Estimates from a network trained on simulations for materials that may not exist (not calculations).

With ML-HSE, we obtain for an oxygen-on-fluorine substitution (OF) in gallium fluoride (GaF$_3$) (Pm-3m, No. 221) (remark: further charges may be stable) an E$_c$ − ε(0/+) of 5.8 eV.